Rough figures, taken from calculations and perturbed at random.

The ε(+/0) − Ev obtained with approximate r2SCAN for the (S_C–C_i) defect complex in diamond (carbon) (remark: the host may rearrange around S_C–C_i(0)) is 0.4 eV.
The ε(+/0) − Ev for Mg on Si's site next to N on O's site in α-quartz SiO2 (P3221) (remark: Mg_Si–N_O can rearrange into a lower defect), according to approximate HSE06, is 2.3 eV.
In this work, the ε(0/2−) − Ev for the (Ge_La–Hf_La) defect complex in hexagonal lanthanum oxide (No. 164) (remark: the host may rearrange around Ge_La–Hf_La(0); the host may rearrange around Ge_La–Hf_La(-2)) at the approximate r2SCAN level is 4.04 eV.
If approximate r2SCAN is used for Al on C's site next to Si on C's site in C (Fd-3m), the resulting ε(−/3−) − Ev is 4.8 eV.
With approximate PBE0, the ε(+/−) − Ev for the (Hf_Si–Na_i) defect complex in alpha-quartz silica (No. 154) (remark: the host may rearrange around Hf_Si–Na_i(-1)) is about 6.80 eV.
For reference, the approximate PBE0 ε(2−/3−) − Ev for Li on Al's site next to Zn on Al's site in wurtzite AlN (P63mc) is about 3.71 eV.
For the ε(+/0) − Ev of the (As_Si–C_O) defect complex in α-quartz silica (remark: As_Si–C_O(+1) can rearrange into a lower defect; As_Si–C_O can rearrange into a lower defect), approximate r2SCAN yields about 2.3 eV.
Density functional theory with approximate HSE06 puts the ε(+/0) − Ev for the (Mg_Hf–Zr_Hf) defect complex in m-hafnium oxide (remark: the host may rearrange around Mg_Hf–Zr_Hf(+1); a lower state of Mg_Hf–Zr_Hf(+1) may be missing) at 0.67 eV.
Turning to the (As_Si–C_Si) defect complex in silicon-I, the approximate r2SCAN ε(0/−) − Ev amounts to about 0.54 eV.
Checked the approximate r2SCAN ε(3−/4−) − Ev for the (Ta_Hf–V_Hf) defect complex in HfZrO4 (HZO) (No. 7, long-range-ordered alloy) (remark: Ta_Hf–v_Hf(-4) may not be converged) and got 4.7 eV.
The approximate r2SCAN result for the ε(0/−) − Ev of Si on B's site next to a vacancy of B in h-BN (P63/mmc) is about 2.22 eV.
For reference, the approximate r2SCAN ε(2−/4−) − Ev for the (Sr_Hf–Sr_Hf) defect complex in HfZrO4 (HZO) (No. 7, long-range-ordered alloy) (remark: Sr_Hf–Sr_Hf(-4) can rearrange into a lower defect) is 0.73 eV.
Question: For the (Mg_Si–H_i) defect complex in 4H-silicon carbide, what is the ε(0/−) − Ev in approximate r2SCAN? Answer: -0.01 eV.
We report the approximate r2SCAN ε(3+/+) − Ev for the (N_O–V_O) defect complex in HfZrO4 (HZO) (No. 7, long-range-ordered alloy) (remark: a level of N_O–v_O may be missing) as about 1.12 eV.
Note on the (Zr_Y–V_Y) defect complex in bixbyite yttrium oxide (remark: the host may rearrange around Zr_Y–v_Y(+1)): ε(+/2−) − Ev with approximate PBE0 is about 1.96 eV.
For a system consisting of the (As_Si–V_C) defect complex in 4H-silicon carbide (No. 186) (remark: at or just beyond a band edge in HSE06), the approximate r2SCAN ε(−/2−) − Ev is about 2.17 eV.
Result for the (La_Hf–Ti_Hf) defect complex in zircon-type hafnium silicate, approximate r2SCAN level, ε(−/2−) − Ev: 3.3 eV.
